# Predictions of a model fitted to DFT (not calculations)

Calculations on Zr4NbC5 (space group Immm) with ML-DFT-r2SCAN yield an elastic constant (C11) of 498 GPa.
Calculations on Na3GdBr6 (space group P21/c) with ML-r2SCAN+rVV10 yield an elastic constant (C11) of 35 GPa.
Calculations on Dy3MoO6(GdO3) (space group P63) with ML-DFT-r2SCAN yield an elastic constant (C11) of 222 GPa.
With ML-DFT-r2SCAN, we obtain for Y3Ni7Cu2 (space group R-3m) an elastic constant (C11) of 219 GPa.